Calculated results with some random noise added

Calculations on a single Y atom replacing Zr directly beside interstitial H in monoclinic ZrO2 with approximate HSE06 yield a binding energy for Y_Zr(-1) + H_i(+1) → Y_Zr–H_i(0) of 0.41 eV.